RbNaZn2F6 (space group #123), evaluated at temperature T = 300 K by ML-r2SCAN → monoisotopic lattice thermal conductivity 2.46 W/m-K